Estimates, from a fitted model

For each compound: ML-estimated fundamental gap [eV]; ML-estimated highest Raman-active frequency [THz]
WAg₂SeO₆ | 3.1 27.9
In₆Cu₃Se₁₀I | 1.2 6.63
CdLi₂Se₂O₆ | 4.9 25.0
NaMg0.99Ba0.01As | 1.2 8.90
Mg₄Sr₆KAs₄P₃ | 1.6 9.49
ZnSc₂S₀.₅Se₃.₅ | 1.4 9.68
SrHo2PdO5 (P4/mbm) | 2.5 21.1
Ca(ScSe2)2 | 1.8 8.51
Cu₁.₉₇Zn₀.₉₈Ge₀.₀₉Sn₀.₅₅₈Si₀.₃₇₂Se₄ | 1.3 11.6
BaGaSe₃AuF₂ | 2.0 11.4
CuEuAs₂O₇ | 2.8 27.8
Mo₄LaLi₅O₁₆ | 3.8 28.3
VTa₂Rb₃S₁₁ | 1.5 16.0
tetragonal Na₀.₀₄₄Li₀.₈₃₆Ag₀.₁InSe₂ (I4̄2d) | 2.2 10.2
Hf₂Sc₂Se₉Sn₂ | 0.9 7.49
cubic K₅.₇₂PS₄.₂O₁.₀₅Br₁.₂₈ (F4̄3m) | 3.5 24.9
InSe₀.₂As₀.₈ | 0.52 6.79
Al₀.₈₅In₀.₁₅P | 2.4 13.7
Cs4GaAs3Se7 | 1.8 9.11
LaGeCl₇ | 4.7 10.9
SnS1.98Se0.02 | 2.2 10.3
monoclinic In₂Cu₃SiSe₆ (C2) | 1.4 12.5
Ag₂TeCl₆ | 2.7 9.01
Mn₂Sr₂Sb₂O | 0.70 11.7
Na0.77In5Cu0.23S8 | 1.9 10.8
MnH₂C₂N₄ | 4.2 100
AlSb2S4Cl | 1.9 13.4
DyKO₂ | 5.7 14.1
ZnSr₂SeO₆ | 3.8 23.2
NaBa₃KO₄ | 3.9 13.5
Ba2YIn0.95Ga0.05Te5 | 1.3 6.22
Zn0.14Cu1.86P2O7 (C2/m) | 3.1 36.6